Machine-learning estimates, not calculations

[surrogate r2SCAN+rVV10] Fm-3m Th(110) on Pm-3m RuAl(111): W_sep = 4.95 J m-2